These calculated values have been blurred a little, so none is exact.

With the approximate r2SCAN functional, the energy of the highest-lying transition state in which the impurity atom moves for vacancy-mediated nitrogen diffusion on the oxygen sublattice in tetragonal tin(II) oxide (charge state +1) works out to about 1.72 eV.
Q: What is the approximate r2SCAN energy of the highest-lying transition state in which the impurity atom moves for vacancy-mediated iron diffusion on the gallium sublattice in zinc-blende gallium monoarsenide (charge state -3, unpaired electrons: 5)? A: 1.48 eV.
In this work, the energy of the highest-lying transition state in which the impurity atom moves for vacancy-mediated magnesium diffusion on the indium sublattice in zinc-blende indium monophosphide (charge state -4) (remark: The guest and the vacancy have formal charges of one sign, so they may repel, and be kept together only by the definition; In r2SCAN a form with the empty site further from the guest, or the host further rearranged, lies up to 0.2 eV below the lowest compact form) at the approximate HSE06 level is about 1.28 eV.
Our approximate r2SCAN estimate of the energy of the highest-lying transition state in which the impurity atom moves for vacancy-mediated hafnium diffusion on the aluminum sublattice in wurtzite aluminium nitride (charge state -2) is about 1.2 eV.
Entry for Re migration by the vacancy mechanism in ZrN (Fm-3m, rock-salt, on Zr's site, paired with a vacancy of Zr) (remark: The lowest form has the vacancy as far from the guest as the definition allows, so they may repel, and be kept together only by the definition): approximate r2SCAN energy of the highest-lying transition state in which the impurity atom moves = 3.07 eV.
For a system consisting of vacancy-mediated silicon diffusion on the tantalum sublattice in bcc elemental tantalum, the approximate r2SCAN energy of the highest-lying transition state in which the impurity atom moves is 0.46 eV.
At the approximate HSE06 level, the energy of the highest-lying transition state in which the impurity atom moves for vacancy-mediated chlorine diffusion on the oxygen sublattice in θ-aluminium oxide (charge state +3) is about 1.72 eV.
We report the approximate r2SCAN energy of the highest-lying transition state in which the impurity atom moves for Ru migration by the vacancy mechanism in Ni (Fm-3m, fcc, on Ni's site, paired with a vacancy of Ni) as 0.74 eV.
For vacancy-mediated tellurium diffusion on the arsenic sublattice in zinc-blende gallium monoarsenide (charge state -2), we find the approximate HSE06 energy of the highest-lying transition state in which the impurity atom moves to be 2.77 eV.
Note on Mo migration by the vacancy mechanism in NiSi (Pnma, orthorhombic, on Ni's site, paired with a vacancy of Ni): energy of the highest-lying transition state in which the impurity atom moves with approximate r2SCAN is about 1.8 eV.
